ML-r²SCAN+rVV10 predicts that Ge and Sb on each other's sites in GeSb4Se7 (P-3m1) (charge: 0) has a total energy change on exchanging the positions of two nearby atoms of 0.00 eV.
ML-r²SCAN predicts that As and Ni on each other's sites in Zr6AsNi2 (P-62m) (charge: 0) has a total energy change on exchanging the positions of two nearby atoms of 1.11 eV.